Properties predicted by machine learning (not first-principles results).

[ML-r2SCAN+rVV10] CuGaS2(110)/MgB4(001) (remark: this method failed a lab check): separation work = 1.5 J m⁻²
[ML-r2SCAN+rVV10] InSe(0001) (P-6m2)/ZnSe(110) (remark: this method failed a lab check): separation work = 0.2 J m⁻²
[ML-r2SCAN+rVV10] RbHoSe2(10-14)/FeCo(110) (remark: this method failed a lab check): separation work = 1.3 J m⁻²
[ML-r2SCAN+rVV10] BaCu2O2(001)/Mo(100) (remark: this method failed a lab check): separation work = 2.8 J m⁻²
[ML-r2SCAN+rVV10] Cmcm Hf3AlN(001) on C2/m Ni3Sn4(001), fit 2 (remark: this method failed a lab check): separation work = 2.8 J m⁻²
[ML-r2SCAN+rVV10] InSb(110)/Pr2O2S(01-11) (remark: this method failed a lab check): separation work = 0.4 J m⁻²
[ML-r2SCAN+rVV10] R-3m RbErS2(10-11) on P-4m2 AlInAs2(112) [zincblende (110)] (remark: this method failed a lab check): separation work = 0.5 J m⁻²
[ML-r2SCAN+rVV10] Rh(100)/GeS(100) (remark: this method failed a lab check): separation work = 2.6 J m⁻²
[ML-r2SCAN+rVV10] HoAuSn(100)/SnO2(100), coincidence cell 2 (remark: this method failed a lab check): separation work = 1.9 J m⁻²
[ML-r2SCAN+rVV10] WSi2(001)/Ge(100) (remark: this method failed a lab check): separation work = 2.2 J m⁻²
[ML-r2SCAN+rVV10] Fm-3m Co(100) on Pmc21 AlGaN2(010) [wurtzite (10-10)] (remark: this method failed a lab check): separation work = 2.4 J m⁻²
[ML-r2SCAN+rVV10] PtAl(110)/SnSe(010) (Cmcm) (remark: this method failed a lab check): separation work = 1.2 J m⁻²
[ML-r2SCAN+rVV10] ZrC(100)/FeGe(110) (P213) (remark: this method failed a lab check): separation work = 2.3 J m⁻²
[ML-r2SCAN+rVV10] GaAs(110)/BaSnO3(100) (remark: this method failed a lab check): separation work = 0.9 J m⁻²
[ML-r2SCAN+rVV10] ThN(111)/CuInSe2(110) (remark: this method failed a lab check): separation work = 2.4 J m⁻²
[ML-r2SCAN+rVV10] TaAs(001)/Si(110) (remark: this method failed a lab check): separation work = 4.0 J m⁻²
[ML-r2SCAN+rVV10] TiSi(001)/ZrSi2(021) (remark: this method failed a lab check): separation work = 2.5 J m⁻²
[ML-r2SCAN+rVV10] Ir4Si5(001)/Ni2Ge(001) (remark: this method failed a lab check): separation work = 3.6 J m⁻²
[ML-r2SCAN+rVV10] Al(110)/Ba2ZrS4(001) (remark: this method failed a lab check): separation work = 0.8 J m⁻²
[ML-r2SCAN+rVV10] Pm-3m NdCd(100) on R-3m GaGeTe(0001) (remark: this method failed a lab check): separation work = 1.7 J m⁻²
[ML-r2SCAN+rVV10] PtSi(011)/CuMnAs(001) (remark: this method failed a lab check): separation work = 2.8 J m⁻²
[ML-r2SCAN+rVV10] Pt(111)/Ti2InN(0001) (remark: this method failed a lab check): separation work = 6.4 J m⁻²
[ML-r2SCAN+rVV10] MgWO4(010)/LaOBr(001) (remark: this method failed a lab check): separation work = 0.4 J m⁻²
[ML-r2SCAN+rVV10] P63/mmc Ta2AlC(0001) on Cm InGa3N4(010) [wurtzite (11-20)] (remark: this method failed a lab check): separation work = 3.6 J m⁻²